Estimates, from a fitted model

# ML-estimated shear modulus G [GPa]; ML-estimated temperature of fusion [K]; ML-estimated atomic volume [Å³ per atom]
MnNb is 90 2085 14.40
ZrC0.799N0.141 is 170 3509 13.17
Gd0.8Mn0.2AlCu2 is 45 1247 16.53
Al6As is 36 908 18.42
HoOTa (space group Pnma) is 79 2318 15.94
Ir3C is 150 2112 12.33
NdRh2B2C is 61 1984 12.57
Al0.64In0.16Co6.32W0.88 is 90 1497 11.71